Neural-network predictions for materials that may not exist (not calculations)

ML-r²SCAN+rVV10 run on TeSe2 homobilayer (remark: this method failed a lab check) finished: work of separation = 0.298 J/m²
ML-DFT (r2SCAN) run on Ca4PdN (calcium palladium nitride) (space group #8) finished: mean linear thermal expansion at 300 K = 15.0 ppm/K